* In0.75Al0.25As0.3125P0.125Sb0.5625/CdMgTe (Cd content 75%) heterostructure, coherently strained to (001)-oriented CdTe: ML-HSE06+SOC (remark: this method failed a lab check) conduction-band edge of Cd0.75Mg0.25Te above that of In0.75Al0.25As0.3125P0.125Sb0.5625 0.72 eV
* BiGaF6 [R-3]: ML-r2SCAN effective mass of holes 1.80 m_0
* Zn2GeO4 [I-42d], Ge vacancy defect (Vac(Ge)), at the chemical potential limit most favorable to the defect: ML-r²SCAN with HSE06 band edges (remark: further charges may be stable) ΔHf (EF = E_VBM + Eg/2) 6.97 eV
* NbSe2/single-layer TiS3: ML-r²SCAN+rVV10 unrelaxed W_sep 0.29 J/m^2
* Sr7Hf(BO3)6 [R-3]: ML-r2SCAN high-frequency dielectric constant ε∞ (r2SCAN) 2.95
* Ba0.5Pb0.5TiO3/K0.5Na0.5TaO3 heterostructure, coherently strained to (001)-oriented LSAT: an ML model of a dielectric-dependent hybrid+SOC (remark: this method failed a lab check) valence-band edge of Ba0.5Pb0.5TiO3 above that of K0.5Na0.5TaO3 1.41 eV
* a-SiO2/a-HfO2 interface with Tb–Sc oxide interlayer (cation ratio 75:25): ML-r2SCAN (remark: a learned potential made the glass; this method failed a lab check; the HfO2 is largely crystalline) ΔVth -0.359 V
* Sc2CaZrN [P4/mmm]: ML-r2SCAN formation energy from the elements -0.73 eV/atom
* amorphous Co0.93P0.07: ML-r2SCAN (remark: a learned potential made the glass) dens. 8.63 g/cm³
* NbIn2GeTe4S2 [P1]: ML-r²SCAN+rVV10 electron effective mass m* 1.11 m_0
* Zr3Ir–a-ZrO2 interface, with 4.5 interfacial O atoms per nm²: ML-r2SCAN (remark: a learned potential made the glass) rigid work of separation 3.99 J/m^2
* HfTiMnNi [F-43m]: ML-r2SCAN plasma energy ħω_p 4.27 eV
* Cs2NaLi5I5Cl3 [P21]: ML-r2SCAN formation energy from the elements -1.73 eV/atom
* (10-10) La3CuGeSe7 surface [P63]: ML-r²SCAN+rVV10 surface formation energy 0.74 J/m^2
* amorphous Sc35Fe33Li32 oxide: ML-r²SCAN with HSE06's shift (remark: a learned potential made the glass; this method failed a lab check) predicted Tauc gap energy ET 4.34 eV
* Cs2RbCa2Cl7 [I4/mmm]: ML-HSE06 predicted bandgap energy 6.50 eV